Rough figures, taken from calculations and perturbed at random

[approximate HSE06] Hf0.5Zr0.5O2 in hafnia's polar orthorhombic form, with Hf and Zr in alternate (001) planes, W on Hf's site next to a vacancy of O: ε(+2/+1) referenced to the valence band edge = 3.27 eV